Surrogate-model predictions for possibly hypothetical materials (not simulated directly).

crystal & symmetry & case & theory & result \\
\hline
copper aluminum oxide (CuAl3O5) & Pnna, orthorhombic & - & ML-r2SCAN+rVV10 & effective hole mass 6 mₑ \\
cesium silver bromide (CsAgBr2) & P4/nmm, tetragonal & - & ML-r2SCAN+rVV10 & effective hole mass 1.4 mₑ \\
Na3GdMn3O3(AsO4)3 & P6_3/m, hexagonal & - & ML-r2SCAN+U & effective hole mass 5 mₑ \\
MgCu3Ni2Te2O12 & C2/m, monoclinic & - & ML-r2SCAN+U & effective hole mass 6 mₑ \\
Fr2GeI2Br4 & I4/mmm, tetragonal & - & ML-r2SCAN+rVV10 & effective hole mass 1.2 mₑ \\
barium manganese indium fluoride (BaMnInF7) & C2/c, monoclinic & - & ML-r2SCAN+U & effective hole mass 21 mₑ \\
yttrium cobalt oxide (YCoO2) & R-3m, rhombohedral & - & ML-r2SCAN+U & effective hole mass 2.0 mₑ \\
RbTm2FePd3O11 & P1, triclinic & - & ML-DFT (r2SCAN) & effective hole mass 5 mₑ \\
AlSb24As7S48 & Cm, monoclinic & - & ML-DFT (r2SCAN) & effective hole mass 2.6 mₑ \\
KHo(CO3)2 & C2/c, monoclinic & - & ML-DFT (r2SCAN) & effective hole mass 4 mₑ \\
HfSnPbS4 & Pnma & - & an ML model of a calculation of effective masses (r2SCAN on HSE06's structure, without spin-orbit coupling) & mean hole effective mass mh* 0.7 mₑ \\
thallium uranium oxide (Tl4UO5) & I4/m, tetragonal & - & ML-r2SCAN, averaged at 300 K, over all directions & mean hole effective mass mh* 1.0 mₑ \\
C7H7MgNO6 & C2/c, monoclinic & - & ML-r2SCAN+rVV10, averaged at 300 K & mean hole effective mass mh* 7 mₑ \\
Ra2MgB6O12 & Pm, monoclinic & - & ML-DFT (r2SCAN) & effective hole mass 5 mₑ \\
K3Sm3S4O2 & C2, monoclinic & - & ML-DFT (r2SCAN) & effective hole mass 1.5 mₑ \\
strontium magnesium manganese sulfide (SrMgMnS3) & Cmcm, orthorhombic & - & ML-DFT (r2SCAN) & effective hole mass 4 mₑ \\
NaGaH3AsP2O10 & C2/c, monoclinic & - & ML-DFT (r2SCAN) & effective hole mass 6 mₑ \\
C9H18INO2 & P2_1, monoclinic & - & ML-r2SCAN+rVV10 & effective hole mass 11 mₑ \\
beryllium manganese oxide (Be3MnO4) & Pm-3m, cubic & - & ML-r2SCAN+U & effective hole mass 2.0 mₑ \\
Li2AlGeO3N & P2_1, monoclinic & - & an ML model of a calculation of effective masses (r2SCAN on HSE06's structure, without spin-orbit coupling) & mean hole effective mass mh* 5 mₑ \\
sodium lead rhodium fluoride (NaPbRhF6) & P312, trigonal & - & ML-DFT (r2SCAN) & effective hole mass 8 mₑ \\
C8H16N6O6S2 & P-1, triclinic & - & ML-r2SCAN+rVV10 & effective hole mass 9 mₑ \\
NaSr6O6F & R-3 & - & ML-DFT (r2SCAN) & effective hole mass 4 mₑ \\
magnesium chromium oxide (MgCr5O8) & I-4m2, tetragonal & - & ML-r2SCAN+U & effective hole mass 6 mₑ \\
Rb4SnTe2Se2 & Pnma & - & ML-r2SCAN+rVV10 & effective hole mass 2.0 mₑ \\
Pa3SbO6 & R-3 & - & ML-r2SCAN+U & effective hole mass 3.0 mₑ \\
KRb5GaGe2Te4 & P-3m1, trigonal & carriers: both & ML-HSE06 with spin-orbit coupling where it matters, averaged at 300 K, over all directions & direction-averaged hole mass from HSE06 1.7 mₑ \\
Li3Eu3Te2O12 & Ia-3d & - & ML-DFT (r2SCAN) & effective hole mass 9 mₑ \\
intermetallic Mo2In5 & P2_1, monoclinic & - & ML-DFT (r2SCAN) & effective hole mass 1.1 mₑ \\
PaTc4Br5 & P-1 & - & ML-r2SCAN+rVV10 & effective hole mass 2.6 mₑ \\
Rb3CeF6 & Fm-3m & - & ML-r2SCAN+U & effective hole mass 24 mₑ \\
Ho3PON4 & I4/mcm, tetragonal & - & ML-DFT (r2SCAN) & effective hole mass 0.8 mₑ \\